Machine-learning estimates, not calculations

Al2O3, P substituting O and migrating via a O vacancy in charge state -1, corundum
functional: ML-estimated r2SCAN
diffusion barrier: 4.98 eV

WC-type TaN, O_Ta bound to a nearest-neighbour Ta vacancy
functional: ML-r2SCAN
long-range migration barrier: 4.23 eV

SiC, interstitial Ta carrying total charge +2, 3C
functional: ML-predicted r2SCAN
hopping barrier for long-range diffusion: 1.87 eV

zinc-blende GaP, N interstitial [-1]
functional: surrogate r2SCAN
energy barrier for diffusion (excluding formation): 1.31 eV

InP [F-43m], Ni migration by the interstitial mechanism, zinc-blende, charge 0
functional: ML-estimated r2SCAN
migration barrier: 0.76 eV

BN [F-43m], interstitially diffusing K [+1], zinc-blende
functional: estimated r2SCAN
diffusion barrier: 1.86 eV

monoclinic ZrO2, Cu substituting Zr and migrating via a Zr vacancy in charge state -6
functional: ML-estimated HSE06
rate-limiting migration barrier: 2.23 eV

TiO2 [P42/mnm], Sn migration by the interstitial mechanism, rutile, charge 0
functional: surrogate HSE06
rate-limiting migration barrier: 1.05 eV

HfO2, interstitial Pd atom in the +3 charge state, polar orthorhombic
functional: ML-estimated r2SCAN
migration barrier: 2.58 eV

zinc-blende BAs, Y substituting B and migrating via a B vacancy [+3]
functional: ML-predicted HSE06
activation energy for migration: 3.91 eV

ZnTe, mobile interstitial As, q = +3, zinc-blende
functional: ML-HSE06
migration barrier: 1.08 eV

CaF2 [Fm-3m], Nb_Ca–V_Ca pair in charge state +1, fluorite-type
functional: surrogate r2SCAN
migration barrier: 2.97 eV

cuprite Cu2O, W in interstitial configuration in the +4 charge state
functional: ML-r2SCAN
migration barrier: 1.04 eV

ZnSe [F-43m], P_Se–V_Se complex, q = 0, zinc-blende
functional: ML-estimated r2SCAN
energy barrier for diffusion (excluding formation): 2 eV